ML-evGW0 gives Li2CaS2 (space group P-3m1) a predicted band gap of 5.50 eV. ML-HSE gives CaFeSiSe4 (space group Cmcm) a predicted band gap of 2.18 eV. ML-HSE gives Fe2CoNi2 (space group I422) a predicted band gap of 0.00 eV. ML-HSE predicts that C28H22Cl4O4 (space group P-1) has a predicted band gap of 3.09 eV. ML-HSE gives CsO3 (space group P21/c) a predicted band gap of 3.20 eV. ML-HSE predicts that Rb2NbSe2S (space group C2/m) has a predicted band gap of 1.86 eV. ML-HSE gives Ba3In2(HPO3)6 (space group Ccc2) a predicted band gap of 6.19 eV. ML-DD-RSH-CAM with spin-orbit coupling predicts that LuSSe3 (space group P-31m) has a predicted band gap of 1.60 eV. ML-HSE gives Sr2Ta17Si2SbN34 (space group P-1) a predicted band gap of 2.37 eV. ML-HSE predicts that RhSbSe (space group R32) has a predicted band gap of 1.04 eV. ML-HSE06 with spin-orbit coupling gives Ca2MnPt2O7 (space group C2/m) a predicted band gap of 2.45 eV. ML-HSE predicts that AgCuZnSiTi4 (space group Pna21) has a predicted band gap of 0.00 eV. ML-GW (G0W0 from r2SCAN) predicts that elpasolite Na2LiAlH6 has a predicted band gap of 5.11 eV. ML-HSEsol gives Sn4AgP3 (space group Imm2) a predicted band gap of 0.00 eV. ML-HSE predicts that Hf2Mg3Sn4 (space group C2/m) has a predicted band gap of 0.00 eV. ML-HSE gives FrCsSrI2Cl2 (space group Pca21) a predicted band gap of 5.03 eV. ML-HSE gives Y4Tl6Se4S5 (space group C2/c) a predicted band gap of 1.71 eV. ML-HSE predicts that Ce3SiN4 (space group I4/mcm) has a predicted band gap of 0.00 eV. ML-HSE gives MgMo2N4H2 (space group P-3m1) a predicted band gap of 1.52 eV. ML-HSE predicts that Li2NiTa2Te6 (space group P312) has a predicted band gap of 0.04 eV. ML-GW (G0W0 from r2SCAN) predicts that LuPaO4 (space group I41/amd) has a predicted band gap of 4.87 eV. ML-HSE predicts that YZn2SbO6 (space group R3) has a predicted band gap of 4.21 eV. ML-GW (G0W0 from r2SCAN) predicts that CaY12O19 (space group P63/mmc) has a predicted band gap of 5.85 eV. ML-HSE gives Gd4CuHf2O12 (space group P-1) a predicted band gap of 1.98 eV. ML-HSE predicts that C8H20Cl3SPd (space group Immm) has a predicted band gap of 2.77 eV. ML-HSE predicts that NdNb2O6 (space group Immm) (remark: 4f levels left out) has a predicted band gap of 0.00 eV. ML-HSE predicts that BiZr8Te15 (space group C2/m) has a predicted band gap of 0.00 eV. ML-HSE gives NaLiP2H4Se2S2 (space group P-1) a predicted band gap of 3.52 eV. ML-HSE predicts that Ba3Hf2FeO8 (space group P-3m1) has a predicted band gap of 3.26 eV. ML-HSE predicts that Sr2MnPd3As4 (space group P-4m2) has a predicted band gap of 0.00 eV. ML-HSE gives In3BrCl3 (space group Pm-3m) a predicted band gap of 0.00 eV. ML-HSE predicts that HgCdTe2 (space group Pnma) has a predicted band gap of 1.07 eV.